Machine-learning estimates for real and hypothetical materials (not calculations)

Task: estimate the ML-r²SCAN+rVV10 result for the (110) surface of CaZr2Ru4Bi (I4/mmm).
Answer: surface energy σ 1.76 J/m²